Calculated results with some random noise added

Within approximate HSE06, an empty Ga lattice site paired with the Sn-on-Ga substitution at nearest-neighbour distance in InGaZnO4 in P2/m (an ordered alloy) (remark: the host may rearrange around Sn_Ga–v_Ga(+1); the host may rearrange around v_Ga(0); v_Ga can rearrange into a lower defect) is found to have a binding energy of the pair in charge state +1 of 0.82 eV.

Within approximate HSE06, a complex of the Ge_Si substitutional defect and substitutional Al on the Si site at nearest-neighbour separation in alpha-quartz SiO2 is found to have a +1/0 level relative to the VBM of 0.25 eV.